* Sr8AlCdSbS7 (P2_1/m): ML-r²SCAN+rVV10 vib. free energy (200 K) 1 meV/atom